Estimates, from a fitted model

ML-estimated bandgap [eV]:
NaHfOAsO4 5.17
Zr₁.₂Ta₀.₈N₃.₀₃O₀.₁₂ 1.77
ScFeF₆ 4.48
Fe₁.₈₈Ga₀.₁₂O₃ 2.24
Sc₀.₈In₀.₂Ta₂NO₅ 2.82
NaC₂O₆ 4.36
Pb0.73Cd0.27Te 0.47
Hf₀.₁Zr₀.₉Br₂.₈₇ 0.81